Machine-learning estimates, not calculations

crystal, space group, system, method, remark, result
monoclinic HfO₂, -, zirconium-on-hafnium substitution paired with a silver-on-hafnium substitution (ZrHf–AgHf), ML-estimated HSE, shallow levels aren't counted, transition level above valence band (-2/-3) 2.02 eV
SiC, P63mc, "Cd migration by the vacancy mechanism, 4H, on Si's site, paired with a vacancy of Si, charge -4", surrogate r²SCAN, -, migration barrier 3.47 eV
argutite (GeO₂), -, manganese-on-germanium substitution paired with an arsenic-on-oxygen substitution (MnGe–AsO), ML-predicted HSE, -, binding energy (positive if they attract) (As_O(+5) + Mn_Ge(0) → As_O–Mn_Ge(+5)) 1.24 eV
diamond cubic Si, Fd-3m, S on Si's site next to interstitial Fe, ML-estimated HSE, -, binding energy (positive if they attract) (between neutral defects) 0.96 eV
ZrO2, P42/nmc, "W migration by the interstitial mechanism, tetragonal, charge +6", ML-HSE, -, migration barrier 3.2 eV
cubic In₂O₃, -, oxygen self-interstitial paired with a lutetium-on-indium substitution (Oᵢ–Lu_In), surrogate HSE, -, binding energy (positive if they attract) (Lu_In(0) + O_i(+1) → Lu_In–O_i(+1)) 0.42 eV
wurtzite ZnO, P63mc, Cu on Zn's site next to Se on O's site, ML-HSE, -, binding energy (positive if they attract) (Cu_Zn(+1) + Se_O(+2) → Cu_Zn–Se_O(+3)) 0.56 eV
wurtzite AlN, P63mc, Li on Al's site next to interstitial N, ML-estimated HSE, -, binding energy (positive if they attract) (between neutral defects) 3.68 eV
O2 Si1, P3₂21, "migration of the phosphorus interstitial, α-quartz, net charge +5", ML-predicted r²SCAN, -, migration barrier 1.44 eV
gallium nitride GaN, P6₃mc, "migration of the ruthenium interstitial, wurtzite, singly positive", ML-HSE, -, migration barrier 1.44 eV
indium gallium zinc oxide InGaZnO₄, P2/m, "vacant oxygen site paired with a silicon-on-gallium substitution (VO–SiGa), alloy in an ordered configuration", ML-estimated HSE, -, binding energy (positive if they attract) (Si_Ga(+1) + v_O(+2) → Si_Ga–v_O(+3)) -0.58 eV
α-Al2O3, R-3c, Be on Al's site next to interstitial Na, ML-HSE, -, binding energy (positive if they attract) (Be_Al(-1) + Na_i(+1) → Be_Al–Na_i(0)) 1.01 eV